These calculated values have been blurred a little, so none is exact

compound	space group	system	method	remark	result
4H-SiC	P63mc	Be_Si-Al_Si complex	approximate HSE	-	Eb (isolated defects minus complex) for (Al_Si–Be_Si)^2- formed from Al_Si^- + Be_Si^- -0.42 eV
monoclinic ZrO2	P21/c	Y_Zr-Mg_Zr complex	approximate HSE	the host may rearrange around Mg_Zr–Y_Zr(+1); the host may rearrange around Mg_Zr(+1)	Eb (isolated defects minus complex) for (Mg_Zr–Y_Zr)^+ formed from Mg_Zr^+ + Y_Zr^0 0.79 eV
h-BN	-	V_B-N_B complex	approximate HSE	v_B can rearrange into a lower defect	Eb (isolated defects minus complex) for neutral pair from neutral constituents 3.02 eV
α-quartz SiO2	P3221	Ge_Si defect	approximate HSE	-	(0/-) acceptor level above the valence band 7.55 eV
m-HfO2	-	Li_i-S_O complex	approximate HSE	a level of S_O–Li_i may be missing	Eb (isolated defects minus complex) for (S_O–Li_i)^+ formed from S_O^0 + Li_i^+ 0.15 eV
β-Ga2O3	C2/m	V_Ga-Zn_Ga complex	approximate HSE	Zn_Ga–v_Ga(-4) may not be converged; Zn_Ga–v_Ga can rearrange into a lower defect; v_Ga can rearrange into a lower defect	Eb (isolated defects minus complex) for (Zn_Ga–V_Ga)^4- formed from Zn_Ga^- + V_Ga^3- -0.99 eV